# Approximate values from a learned model (not first-principles results)

With ML-r2SCAN, we obtain for LiAg<sub>2</sub>SbSeS<sub>3</sub> in P1, triclinic a hole mass of 0.92 m_e.

With ML-r2SCAN, we obtain for ZnInSe<sub>2</sub>(0001) surface in P3m1, trigonal a surface energy of 0.18 J/m².